# A fitted model's guesses for possibly hypothetical materials (not first-principles results)

| Crystal | Symmetry | Method | Rigidity modulus [GPa] |
|---|---|---|---|
| Sr3Ca2Nb2In3Pd4 | R-3 | ML-DFT (r2SCAN) | 20.8 |
| MnNiPt3 | Cmcm, orthorhombic | ML-DFT (r2SCAN) | 85 |
| LiCO2·H2O | P21/c | ML-r2SCAN+D4 | 14.6 |
| CeSn7Pt8O8 | P42/mmc, tetragonal | ML-r2SCAN+rVV10 | 44.5 |
| Ni2Ir3Pt4 | C2/m | ML-DFT (r2SCAN) | 120 |
| K3AsO4 | P31m | ML-DFT (r2SCAN) | 14.9 |
| CuNi8Ag2Pd2Pt6 | P63/mmc, hexagonal | ML-DFT (r2SCAN) | 72 |
| Sc2BePoB16Se19 | P-1, triclinic | ML-r2SCAN+rVV10 | 21.6 |
| CoV(BO3)2 | R-3m, rhombohedral | ML-DFT (r2SCAN) | 87 |
| NiInGe | F-43m | ML-DFT-PBEsol | 37.6 |
| Tb2RuTaO7 | Imma, orthorhombic | ML-r2SCAN+U | 99 |
| K2Lu2HfO6 | C2/m | ML-DFT (r2SCAN) | 46.7 |